Estimates, from a fitted model

Columns: ML-estimated band gap energy [eV]; ML-estimated highest phonon frequency [cm⁻¹]; ML-estimated heat of formation [eV/at.]
EuSeIO3, 2.5, 700, -1.94
Sm4TeO5, 2.7, 530, -3.52
Zn6S5F2, 2.9, 430, -1.32
CeSiPO2, 1.7, 830, -2.67
Ho0.95Ca0.05NbO4, 4.9, 820, -3.45
CuHg2Al0.95In0.05S4, 1.3, 450, -0.58
NiMgY2O5 (Immm), 3.0, 760, -3.09
CoZr2YbKS7, 1.3, 400, -1.64
Bi1.6Br9Rb3Sb0.4, 2.4, 200, -1.29
RuCdPb3O6 (R-3c), 1.1, 650, -1.17
Mg0.4Mn0.6SiN2, 3.7, 960, -1.19
RuS1.96Ga0.04, 1.4, 450, -0.69
AgRhF1.5Cl4.5, 1.5, 460, -0.80
GaInTe3, 1.1, 230, -0.48
Cd0.46Hg0.54Se, 0.70, 190, -0.45
CsBa2Nb3O9.7S0.3, 3.0, 870, -3.01
La5Cl3As2O9, 4.3, 710, -3.05
Ag2ZnGeSe4, 1.6, 270, -0.39
MoCs2F6, 2.4, 600, -2.94
SrLaHf4N7, 2.2, 760, -1.78
ErLiS2, 3.6, 320, -2.10
Hg0.62Cd0.38Se (F-43m), 0.53, 180, -0.40
SrHgS2, 2.2, 310, -1.32
Na2Sb4O11, 3.4, 830, -1.72
BiI0.56Br0.44, 0.14, 140, -0.40
Zn0.97Ga0.03Sb0.01Te0.99, 2.1, 200, -0.58
Zn8Ga5IN10, 2.4, 710, -0.44
PtSn2.1Ge0.9S8, 1.8, 370, -0.45
MnV2SO7, 2.1, 1100, -2.13
Al0.1In0.53Ga0.37As0.2P0.8, 1.8, 410, -0.43
WCs5O4N, 2.5, 940, -1.62
CsSe6MoCl18, 2.1, 450, -0.71